Neural-network predictions for known or invented materials:

When MnBi4S7 (space group C2/m, #12) is calculated with ML-r2SCAN+rVV10, the hole mass is 1.41 m₀. We ran ML-r²SCAN on LaScO3 (space group P63cm) and found that its hole mass is 3.05 m₀. We ran ML-r²SCAN on W2CuNa2O8 (space group P-1, #2) and found that its hole mass is 7.6 m₀. When NaCu4Se9P2Br (space group P21/c, #14) is calculated with ML-r²SCAN, the hole mass is 2.90 m₀.